Crystal & Space group & System & Method & Remark & Result \\
\hline
monoclinic Ag2CdGeTe2Se2 & C2 & Sr_{Ag} & ML-r2SCAN+rVV10 with HSE06 band edges & further charges may be stable & (0/+) CTL below the CBM 0.00 eV \\
monoclinic RaMnV2O8 & Pc & - & ML-r2SCAN+U & - & μ0M 0.037 T \\
Sc-terminated ScB2(0001) (aluminium diboride type) with a Co(0001) overlayer & - & - & ML-r2SCAN+rVV10 & - & equilibrium interfacial distance d0 2.38 Å \\
tetragonal AlZn3Ga18Au3 & P4/mmm & - & ML-DFT-r2SCAN & - & imaginary dielectric function ε2 (interband only) at 2 eV 25.7 \\
orthorhombic LaMg4Fe & Pmma & - & ML-DFT-r2SCAN & - & spectral reflectance R(λ) at 550 nm 60.7 % \\
monoclinic Sn4As2Te & C2/m & - & ML-r2SCAN+rVV10 & - & E_coh 3.29 eV per atom \\
cubic Ra6Ga7O16 & I-43d & - & ML-DFT-r2SCAN & - & magnetization M 0.000 μB per atom \\
BaIn3 & R-3m & - & ML-DFT-r2SCAN & - & imaginary dielectric function ε2 (interband only) at 1.25 eV 32.9 \\
Dy6ZnTe2 & P21/c & - & ML-r2SCAN+rVV10 & - & imaginary dielectric function ε2 (interband only) at 0.5 eV 53 \\
rhombohedral Ag6PdAl & R-3 & - & ML-DFT-r2SCAN & - & ρλ product along the least favorable axis 12.3 ×10⁻¹⁶ Ω m² \\
orthorhombic MgSnSiO5 & Pnnm & - & ML-r2SCAN+rVV10 & - & atomic volume 12.2 Å3/atom \\
hexagonal Mg3RuIn3Ge2 & P-62m & - & ML-DFT-r2SCAN & - & B/G ratio 2.79 \\
NbFeNiPd & Pmmm & - & ML-DFT-r2SCAN & - & imaginary dielectric function ε2 (interband only) at 1 eV 39.4 \\
orthorhombic KVO2(SO4) & P2_12_12_1 & - & ML-DFT-r2SCAN & - & 44 component of the elastic stiffness tensor in Voigt notation 15.2 GPa \\
trigonal Ca6N3IF2 & P-3m1 & - & ML-r2SCAN + SOC & - & SOC-induced spin-splitting parameter α (conduction band) 0.0000 eV Å \\
Pm-3m YZn(110) on an I4/mmm NbGa3(112) substrate & - & - & ML-r2SCAN+rVV10 & - & shortest nearest-neighbour distance across the interface 2.61 Å \\
triclinic Sn4PIN4O12F4 & P-1 & - & ML-DFT-r2SCAN & - & Frohlich coupling strength for holes 7.3 \\
tetragonal Pd(BF4)F & P4/n & - & ML-r2SCAN+rVV10 and HSE06 & - & electronic polarisability 7.0 Å³ per formula unit \\
triclinic PbMn2O5 & P-1 & - & ML-r2SCAN+U & - & elastic modulus 105 GPa \\
orthorhombic Ni2PtPd2Al5 & Pmmm & - & ML-DFT-r2SCAN & - & E_coh 4.90 eV per atom \\
cubic LiAlGe & F-43m & - & ML-r2SCAN shifted to the HSE06 gap & - & direct absorption coefficient at 589 nm 2.0 per μm \\
Cmcm ZrSi2(021) on P3121 GaPO4(10-12) & - & - & ML-r2SCAN+rVV10 with HSE06 band edges & this method failed a lab check & hole Schottky barrier 4.99 eV \\
orthorhombic YSc7Si2Ni6Ag4 & Cmcm & - & ML-DFT-r2SCAN & - & total DOS at the Fermi energy 0.559 per eV per atom \\
tetragonal Sr2CO2 & I4/mmm & - & ML-DFT-r2SCAN & - & magnetization M 0.000 μB per atom \\